Estimates, from a fitted model

# ML-estimated bandgap [electron-volts]; ML-estimated average atomic volume [Å³]; ML-estimated fusion temperature [kelvin]
Ca0.95Mn0.05CO3 is 5.0, 11.71, 1329
CsHgLuSe3 is 2.4, 30.3, 1277
NaV0.8P0.2O3 is 3.0, 13.61, 956
Ba4GeS6 is 3.0, 28.0, 1628
YAgS2 is 2.6, 22.6, 1456
Tl2.7Rb0.3PS3 (space group R3m) is 2.2, 26.9, 691
Al0.3In0.7N is 2.0, 13.65, 1862
rhombohedral LiNi0.8Co0.2O2 (space group R-3m) is 0.65, 8.95, 1338